Estimates for ideal, clean interfaces

Q: What does ML-estimated r²SCAN+rVV10 give for I41md TaP(001) on P63/mmc PdTe(10-10)?
A: The work of separation is 3.2 J/m².

Q: What does ML-estimated r²SCAN+rVV10 give for defect chalcopyrite ZnAl2Se4(001) on a TiO2(112) [I4_1/amd] substrate?
A: The work of separation is 1 J/m².

Q: What does ML-estimated r²SCAN+rVV10 give for Pm-3m MgAu(110) on R-3m KHoS2(10-14) (remark: this method failed a lab check: work of separation)?
A: The work of separation is 0.8 J/m².

Task: estimate the ML-estimated r²SCAN+rVV10 result for trigonal Ti3O(0001) on a monoclinic Ta2Te3(20-1) substrate.
Answer: work of separation 2 J/m²

Task: estimate the ML-estimated r²SCAN+rVV10 result for hexagonal Ru(0001) on a bcc Na(100) substrate.
Answer: work of separation 1.5 J/m²

Task: estimate the ML-estimated r²SCAN+rVV10 result for A15 Nb3Au(111) on an orthorhombic ScSi(010) substrate.
Answer: work of separation 2.9 J/m²

Task: estimate the ML-estimated r²SCAN+rVV10 result for tetragonal Sn(110) on a hexagonal Co(0001) substrate.
Answer: work of separation 2.6 J/m²

Q: What does ML-estimated r²SCAN+rVV10 give for fcc Rh(110) on a tetragonal Y2Ge2O7(001) substrate (remark: this method failed a lab check: work of separation)?
A: The work of separation is 1.3 J/m².

Task: estimate the ML-estimated r²SCAN+rVV10 result for P3221 SiO2(10-10) on Pnma SrSnO3(010).
Answer: work of separation 2.5 J/m²

Task: estimate the ML-estimated r²SCAN+rVV10 result for the Hf(0001)–Si3N4(0001) (β-silicon nitride structure) interface (remark: this method failed its lab check).
Answer: work of separation 3.6 J/m²

Task: estimate the ML-estimated r²SCAN+rVV10 result for β-Ta2N(10-10) on an orthorhombic ScGe2(010) substrate.
Answer: work of separation 3.2 J/m²

Q: What does ML-estimated r²SCAN+rVV10 give for cubic RuAl(111) on an α-Ti3SiC2(0001) substrate?
A: The work of separation is 6.2 J/m².

Task: estimate the ML-estimated r²SCAN+rVV10 result for P4/mmm Sr2Nb5O9(001) on Fm-3m PbSe(100) (remark: this method failed a lab check: work of separation).
Answer: work of separation 1.2 J/m²

Q: What does ML-estimated r²SCAN+rVV10 give for tetragonal CuGaSe2(110) on an orthorhombic LaCrO3(100) substrate?
A: The work of separation is 1.4 J/m².

Task: estimate the ML-estimated r²SCAN+rVV10 result for the Pb(111)–NbC(001) (rock salt type) interface (remark: this method has passed no lab check, and failed one on pairs that react).
Answer: work of separation 0.9 J/m²

Task: estimate the ML-estimated r²SCAN+rVV10 result for Cu(001) on NiSi(111) (MnP structure) (remark: this method has passed no lab check, and failed one on pairs that react).
Answer: work of separation 3.1 J/m²